A fitted model's guesses for materials that may not exist (not simulated directly)

compound	space group	system	functional	remark	result
Al5O6(AsO4)	P-1	-	ML-DFT-r2SCAN	-	electronic permittivity by r2SCAN 3.0
NiSi$_{2}$(111)–h-BN monolayer interface	-	-	ML-r2SCAN+rVV10 with HSE06 band edges	this method failed a lab check	electron barrier 3.2 eV
ordered In$_{0.75}$Ga$_{0.25}$Sb	P$\bar{4}$3m, no. 215	-	ML-HSEsol	without LO-TO splitting	top optical phonon 200 cm-1
Ge$_{4}$Se$_{9}$	Pca2$_{1}$, no. 29	As incorporated on the Se sublattice, optimal growth conditions for forming the defect	ML-r2SCAN+rVV10 with HSE06 band edges	further charges may be stable	formation energy with Fermi level in mid gap 1.4 eV
Ag$_{2}$NdAlTe$_{4}$	I$\bar{4}$, no. 82	-	ML-r2SCAN+rVV10	without LO-TO splitting	top optical phonon 285 cm-1
PtSb deposited on InGaAs$_{2}$(110)	-	-	ML-DFT-r2SCAN	-	interface energy 0.5 J/m²
BiAu$_{2}$Zn$_{2}$	I4/mmm, no. 139	(112) facet	ML-DFT-r2SCAN	-	work function 4.4 eV
Y$_{4}$Sc$_{3}$	C2/m, no. 12	(310) facet	ML-RPBE	-	adsorption energy of H by RPBE -1.0 eV